Surrogate-model predictions

compound	theory	remark	work of separation [J m-2]
Hf-ended SrHfO3(101) with an AgMg(110) overlayer	ML-r²SCAN+rVV10	this method failed a lab check: a work of adhesion's change between two substrates	1.13
bct In(110) deposited on hexagonal Sc5Si3(0001)	ML-r²SCAN+rVV10	-	2.16
Sr-ended SrZrO3(010) with a Pd(111) overlayer	ML-r²SCAN+rVV10	this method failed a lab check: a work of adhesion's change between two substrates	1.21
cubic Fe4N(111) deposited on hexagonal BaAgP(0001)	ML-r²SCAN+rVV10	this method failed a lab check: work of separation	0.93